- (13-1)-oriented Sc4Co4Ga surface (space group C2/m): ML-RPBE N adsorption energy (RPBE) -1.49 eV
- (010)-oriented C6H8BKN4 surface (space group Cmc2_1): an ML model of the study of adsorption in HSE06+D4 (starting from r2SCAN's structures) HSE06+D4 adsorption energy of hydrogen 1.25 eV
- (010)-oriented CuSb2As3 surface (space group Cc): ML-r2SCAN meta-GGA DFT-r2SCAN adsorption energy of atomic hydrogen -0.21 eV
- Sc5SiTe4 (space group I4/m), (001) surface: an ML model of the study of adsorption in HSE06 (starting from r2SCAN's structures) HSE06 adsorption energy of N -1.06 eV
- (11-21)-oriented C40 tantalum digermanide surface: ML-RPBE C adsorption energy (RPBE) 2.39 eV
- (0001)-oriented Au7N2 surface (space group P-3m1): an ML model of the study of adsorption in HSE06 (starting from r2SCAN's structures) HSE06 adsorption energy of H -0.34 eV
- (110)-oriented Fe2AuGe surface (space group Fm-3m): ML-RPBE N adsorption energy (RPBE) -0.07 eV
- (001)-oriented Ti5V5Si6 surface (space group Amm2): ML-r2SCAN meta-GGA DFT-r2SCAN adsorption energy of atomic hydrogen -1.21 eV